We used a machine-learned model to estimate what the named method would give for every value below; these are not calculations or measurements. Some random noise has been added.

System: Bi on Hf's site next to Se on O's site in HfZrO4 (Pc, an ordered alloy); functional: ML-estimated DFT-HSE06; pair binding energy (isolated defects minus complex) for neutral defects: -0.76 eV.
For the work of adhesion (energy per area to part the interface into relaxed surfaces, leaving the impurity where the energy is lower) of the Ni (001)/LiF (110) (rock salt structure) junction incorporating fluorine at a coverage of 1/2 ML (remark: not checked against measurements), ML-estimated DFT-r2SCAN yields 0.4 J/m².
The ML-estimated DFT-HSE06 prediction for the complex binding energy (positive = bound) for neutral pair from neutral constituents of a complex of tungsten replacing aluminum and zirconium replacing aluminum in alpha-aluminum oxide (R-3c, #167) is 1.50 eV.
The predicted E_bind for neutral defects (energy released on pairing) for the Ta_Ge–S_Ge center in α-germanium, using ML-estimated DFT-HSE06, is 1.6 eV.
At the ML-estimated DFT-r2SCAN level, the interfacial segregation energy (energy at the preferred interface site, taking the semiconductor interior as zero) for silicon on a host lattice site at an interface site in the WNi$_4$/Ge (111) stack (remark: an idealized interface) is -0.7 eV.
The entry for Ca_Si–Hf_i in zinc-blende SiGe (F-43m, cubic, alloy with ordered site occupancy) records the ML-estimated DFT-HSE06 Eb (positive means attraction) for neutral pair from neutral constituents as about 2.4 eV.
